Estimates, from a fitted model

# ML-estimated modulus of rigidity [GPa]; ML-estimated elastic modulus [gigapascals]; ML-estimated bulk modulus [gigapascals]; ML-estimated room-temperature thermal conductivity [W/(m K)]
CoBi<sub>2</sub>O<sub>4</sub> | 25.7, 67, 57, 1.9
Ge2SN2 | 51, 124, 71, 18
Co<sub>0.74</sub>Fe<sub>0.18</sub>Mg<sub>0.08</sub>Al<sub>1.9502</sub>Bi<sub>0.0398</sub>O<sub>4</sub> | 95, 248, 208, 6.4
In<sub>2</sub>N<sub>3</sub> | 68, 172, 145, 19
K<sub>8</sub>TiO<sub>6</sub> (R-3, No. 148) | 17.3, 45.6, 39.4, 1.4
Nb<sub>1.6</sub>Bi<sub>2</sub>Te<sub>0.4</sub>WO<sub>10</sub> | 45.7, 114, 81, 1.1
Y<sub>2</sub>BS | 57, 140, 96, 18
La<sub>2</sub>Ti<sub>3</sub>CuTe<sub>10</sub> | 23.8, 60, 46.0, 0.59